ML-r2SCAN+rVV10 predicts that amorphous Ta88Ba12 oxide (remark: a learned potential made the glass) has an energy of formation from the elements of -3.09 eV per atom.

ML-RPBE gives a (112)-oriented surface of Ga$_{8}$Ge (space group I4/mmm, tetragonal) a *CO adsorption energy ΔE from RPBE of -0.04 eV.

ML-DFT-r2SCAN gives a (20$\bar{2}$3)-oriented surface of MnO (space group P6$_{3}$/mmc, hexagonal) a γ$_{surf}$ of 1.11 J/m2.

ML-DFT-r2SCAN predicts that a (1$\bar{4}$0)-oriented surface of Zn(OH)$_{2}$·H$_{2}$O (space group P1, triclinic) has a γ$_{surf}$ of 0.41 J/m2.

ML-DFT-PBEsol predicts that AlTaMg$_{2}$B$_{8}$ (space group Cmmm, orthorhombic) has a formation energy from the elements of -0.28 eV per atom.

ML-DFT-r2SCAN predicts that SnIn$_{4}$S$_{7}$ (space group Pc, monoclinic) has an ion-clamped dielectric constant of 5.66.

ML-HSE06, on the structure from r2SCAN gives SbAsO$_{4}$F$_{2}$ (space group P3m1, trigonal) an ε$_{∞}$ (HSE06) of 2.75.

ML-r2SCAN+rVV10 with HSE06 band edges gives Bi(0001) on BiOCl(001) (matlockite structure) a φ$_{Bn}$ of -0.03 eV.

ML-DFT-r2SCAN gives amorphous SiO2/HfO2 with an oxide layer of 75% Ga and 25% Cs (remark: a learned potential made the glass; this method failed a lab check; the HfO2 is largely crystalline) a ΔV$_{th}$ of -0.537 V.

ML-DFT-r2SCAN gives SnNi$_{2}$La$_{5}$ (space group I4/mcm, tetragonal) a plasma frequency ω$_{p}$ of 2.15 eV.

an ML model of the study of adsorption in HSE06 (starting from r2SCAN's structures) gives a (111)-oriented surface of PtSr$_{4}$ (space group Pm$\bar{3}$m, cubic) a HSE06 ΔE$_{ads}$(H) of -0.69 eV.

ML-DFT-r2SCAN gives Li$_{2}$WO$_{4}$·H$_{2}$O (space group Ama2, orthorhombic) a bulk modulus B of 28.4 GPa.

ML-r2SCAN+rVV10 gives a (150)-oriented surface of V$_{3}$In$_{2}$Te$_{2}$Mo$_{4}$S$_{8}$ (space group Cmm2, orthorhombic) a WF of 4.66 eV.

ML-DFT-r2SCAN predicts that a (100)-oriented surface of Sr$_{15}$Ta$_{8}$Ni$_{12}$Ge$_{30}$Mo$_{10}$ (space group P4/mbm, tetragonal) has a WF of 3.59 eV.

ML-G0W0 with spin-orbit coupling gives Ca$_{8}$W$_{7}$O$_{32}$S (space group P1, triclinic) an estimated VBM–CBM gap of 6.49 eV.

ML-DFT-r2SCAN gives the BeTe(110)–Cr$_{3}$Si interface a γ$_{int}$ of 2.31 J/m2.